# Machine-learning estimates (not first-principles results)

* Sb2OS2 [No. 2]: ML-r²SCAN+D4 estimated band gap 1.6 eV
* LiCu3HfS4 [P-43m], (100) surface, from the bulk band edges: ML-r²SCAN ionization potential 4.5 eV